ML-r2SCAN with HSE06 band edges gives Ga on S's site in GaCr5S8 in Cm (in the growth that favours it most) (remark: further charges may be stable) a defect formation energy ΔHD,q (q = 0, EF = EV) of 2.43 eV. ML-r2SCAN meta-GGA gives KIn5S8 in C2/m a Ranganathan–Ostoja-Starzewski anisotropy index of 1.45.